A fitted model's guesses for possibly hypothetical materials (not calculations)

When amorphous SiO2/HfO2 with an oxide layer of Ac, at 3.6×10¹⁴ cations/cm² is calculated with ML-r2SCAN meta-GGA (remark: a learned potential made the glass; this method failed a lab check; the HfO2 is largely crystalline), the threshold shift is -0.599 V.
We ran ML-r2SCAN meta-GGA on a neutral vacancy on the Zn sublattice in tetragonal ZnPt15O16 in No. 123 (Zn-rich conditions) and found that its formation energy is 2.84 eV.
When orthorhombic GeTi2O6 in No. 62 is calculated with ML-HSE06 hybrid DFT, the static dielectric constant is 36.0.
When PbSnO3/LaScO3 on BaSnO3(001) is calculated with an ML model of a dielectric-dependent hybrid + spin-orbit coupling (remark: this method failed a lab check), the electron barrier from the first layer into the second is 2.57 eV.
We ran ML-r2SCAN meta-GGA on orthorhombic Li2Si2O5 (lithium disilicate) in No. 60 (300 K) and found that its isotopically pure lattice thermal conductivity is 8.2 W/(m K).
When Ca2SeS in P4/mmm (temperature: 300) is calculated with ML-r²SCAN+rVV10, the mean lattice thermal conductivity with one isotope of each element at 300 K by the Boltzmann equation in r2SCAN is 14.5 W/(m K).
We ran ML-r²SCAN+rVV10 on rhombohedral Ca3LaAs3 in No. 148 and found that its hole mass is 1.11 m_e.
We ran ML-r2SCAN meta-GGA on monoclinic Zn2Li3AsN4 in No. 4 and found that its electronic permittivity by r2SCAN is 5.07.
When hexagonal Al72PtLa23 in No. 187 is calculated with ML-r2SCAN meta-GGA, the formation energy is -0.45 eV/atom.
We ran ML-r²SCAN+rVV10 on triclinic GeB4H4C6S2 in No. 2 and found that its formation energy is -0.21 eV/atom.
We ran ML-r²SCAN+rVV10 with HSE06 band edges on V (110) on thortveitite-structured Sc2Si2O7 (111) and found that its electron barrier is 1.76 eV.
We ran ML-r2SCAN meta-GGA on Sc28InB3N32 in P3m1 and found that its mean linear thermal expansion at 300 K is 8.2 ppm/K.
When Ca4NbO5 in I4/m is calculated with ML-r²SCAN+U (remark: without LO-TO splitting), the highest zone-center phonon frequency is 510 cm-1.
When the (30-31) surface of SrAu5 in P6/mmm is calculated with ML-r2SCAN meta-GGA, the surface energy is 0.86 J/m2.
We ran ML-r²SCAN+rVV10 on trigonal Bi4LiNa3Se8 in No. 157 and found that its mean electron effective mass is 0.273 m_e.
We ran ML-r2SCAN meta-GGA on tetragonal CoW4V3 in No. 123 and found that its shear modulus is 97 GPa.